Surrogate-model predictions

[ML-predicted r2SCAN+rVV10] Pm-3n Nb3Sn(110) on F-43m ScNiSb(110) (remark: this method failed a lab check: work of separation): ideal work of separation = 3.05 J m⁻²
[ML-predicted r2SCAN+rVV10] I4/mmm In(001) on Amm2 BaTiO3(010) (remark: this method failed a lab check: work of separation): ideal work of separation = 0.64 J m⁻²
[ML-predicted r2SCAN+rVV10] ScPt(110) (Pm-3m) on top of NaInSe2(10-14) (R-3m) (remark: this method failed a lab check: work of separation): ideal work of separation = 1.22 J m⁻²
[ML-predicted r2SCAN+rVV10] bismuth(0001) on hafnium oxide (101) (tetragonal zirconia type) (remark: this method failed a lab check: a work of adhesion's change between two substrates): ideal work of separation = 0.34 J m⁻²
[ML-predicted r2SCAN+rVV10] Pm-3m RbAu(100) on P-4m2 InGaAs2(001) [zincblende (100)]: ideal work of separation = 0.98 J m⁻²
[ML-predicted r2SCAN+rVV10] Pmmn Ag3Sn(100) on I4/mcm CoSn2(110): ideal work of separation = 1.49 J m⁻²
[ML-predicted r2SCAN+rVV10] hafnium(0001) (P6_3/mmc) on top of trimolybdenum silicide (110) (Pm-3n): ideal work of separation = 4.49 J m⁻²
[ML-predicted r2SCAN+rVV10] P4/mmm CoPt(101) on Pnma HfSi(110): ideal work of separation = 3.47 J m⁻²